formula & symmetry & system & functional & remark & result \\
\hline
tin (100)/zinc blende-structured silicon carbide (110) & - & - & ML-r²SCAN+rVV10 with HSE06 band edges & - & n-type barrier height 0.51 eV \\
orthorhombic Rh4ScZn2 & Pnma & (001) surface plane & ML-DFT-r2SCAN & - & E_vac − EF 4.51 eV \\
monoclinic As3Ge2Si & C2/m & sulfur on the arsenic site & ML-DD-RSH-CAM & further charges may be stable & charge-state transition level (0/+1) referenced to the VBM 1.07 eV \\
amorphous Lu0.5Ti0.5O1.5N0.17 on Ge & - & - & ML-r²SCAN with hybrid band edges & a learned potential made the glass; this method failed a lab check & Ec(insulator) - Ec(semiconductor) 1.72 eV \\
tetragonal Au2BaO2 & I4/mmm & (103) surface plane, from the bulk band edges & ML-DFT-HSE06 & - & ionization potential (IP) 5.08 eV \\
a-Zn0.72W0.16B0.12O1.38 & - & - & ML-r²SCAN+rVV10 & a learned potential made the glass & E_form -1.87 eV/atom \\
tetragonal CsMg4Sb3 & P4/mmm & - & ML-r²SCAN+rVV10 & - & conduction-band effective mass 0.36 m₀ \\
hexagonal tungsten diselenide (0001) deposited on cubic gallium nitride (110) & - & - & ML-r²SCAN+rVV10 with HSE06 band edges & - & Ev(film) - Ev(substrate) 1.29 eV \\
rhombohedral ErO3Sc & R-3 & (01-12) surface plane, from the bulk band edges & ML-DFT-HSE06 & 4f levels left out & ionization potential (IP) 6.14 eV \\
Li4Mg3Ni3Te2O16 & R32 & - & ML-DFT-r2SCAN & - & shear modulus μ 70 GPa \\
tetragonal CaFe4P2 & P4_2/mnm & Fe and Ca on each other's sites, charge: 0 & ML-DFT-r2SCAN & - & ΔE for site exchange of a nearby atom pair 3.31 eV \\
orthorhombic Ca5O14Sc6 & Cmc2_1 & neutral oxygen vacancy defect, O-rich growth conditions & ML-DFT-r2SCAN & - & defect formation energy 6.61 eV \\
cubic TaW3 & Pm-3n & (111) surface plane & ML-DFT-r2SCAN & - & E_vac − EF 4.12 eV \\
orthorhombic AgSe2Sm & P2_12_12_1 & nitrogen on the selenium site & ML-r²SCAN with HSE06 band edges & further charges may be stable; 4f levels left out & acceptor ionization energy (-1/0) 0.03 eV \\
triclinic AlLi2NaSe7SiZn2 & P-1 & (001) surface plane & ML-DFT-r2SCAN & - & ionization potential (IP) 5.58 eV \\
HfZr3C4 & Cmmm & (201) surface & ML-DFT-r2SCAN & - & specific surface energy 1.75 J/m² \\
ZrRu2 deposited on gallium arsenide (001) & - & - & ML-DFT-r2SCAN & - & energy per unit interface area 0.38 J/m² \\
orthorhombic AgO4ScSr2 & Cmmm & - & ML-DFT-r2SCAN & - & formation energy per atom -2.70 eV/atom \\
Ba0.5Pb0.5HfO3/K0.5Ag0.5TaO3 on SrTiO3(001) & - & - & an ML model of a dielectric-dependent hybrid + SOC & this method failed a lab check & Ev(first layer) - Ev(second layer) 0.50 eV \\
Ag4B9Se9 & I4/mmm & - & ML-r²SCAN+rVV10 & - & shear modulus μ 19.5 GPa \\
a-Zr0.72Ge0.15Sr0.13O1.87 & - & - & ML-r²SCAN+rVV10 & a learned potential made the glass & mass density (ρ) 5.14 g/cm3 \\
triclinic BaGeLi2SSe3 & P1 & - & ML-r²SCAN+rVV10 & - & effective mass of holes 0.90 m₀ \\
orthorhombic C8H6N2O4 & C222_1 & - & ML-r²SCAN+rVV10 & - & effective mass of holes 4.6 m₀ \\
orthorhombic BiSn3Ta12 & Pmmm & - & ML-r²SCAN+rVV10 & without LO-TO splitting & highest-frequency Γ mode without LO–TO splitting 213 cm⁻¹ \\